Calculated results with some random noise added

Formula & System & Method & Remark & Result \\
\hline
bulk hexagonal BN & Mg_B-V_B complex & approximate HSE06 & Mg_B–v_B(-1) has rearranged away from the named sites; Mg_B–v_B can rearrange into a lower defect; v_B can rearrange into a lower defect & energy lowering upon pairing, Mg_B(0) + v_B(-1) → Mg_B–v_B(-1) 3.25 eV \\
crystalline InGaZnO4, with Ga and Zn ordered in rows & complex of the oxygen vacancy and a vacant oxygen site & approximate HSE06 & - & binding energy associated with v_O(0) + v_O(0) → v_O–v_O(0) 0.23 eV \\